Estimated by a model fitted to DFT

Formula	Theory	Remark	Ideal work of separation (W<sub>sep</sub>) [J/m²]
ScSi(010) [Cmcm] on top of Ni(100) [Fm-3m]	ML-r²SCAN+rVV10	-	3.47
NiSb(10-11) [P6<sub>3</sub>/mmc] on top of Ir(100) [Fm-3m]	ML-r²SCAN+rVV10	-	3.59
YPt<sub>2</sub>(100) [Fd-3m] on top of CoGe<sub>2</sub>(201) [Cmce]	ML-r²SCAN+rVV10	-	2.5
MgAl<sub>2</sub>O<sub>4</sub>(111) [Fd-3m] on top of TlF<sub>3</sub>(010) [Pnma]	ML-r²SCAN+rVV10	-	2
TaP(001) [I4<sub>1</sub>md] on top of NaN<sub>3</sub>(11-20) [R-3m]	ML-r²SCAN+rVV10	this method failed a lab check: work of separation	2.42
ZrB<sub>2</sub>(10-11) [P6/mmm] on top of KCl(100) [Fm-3m]	ML-r²SCAN+rVV10	this method failed a lab check: work of separation	0.45
V<sub>2</sub>AlC(0001) [P6<sub>3</sub>/mmc] on top of AlO<sub>2</sub>H(100) [Pnma]	ML-r²SCAN+rVV10	this method failed a lab check: work of separation	0.94
I4/mmm In(110) on Fm-3m HoN(100)	ML-r²SCAN+rVV10	this method failed a lab check: work of separation	1.22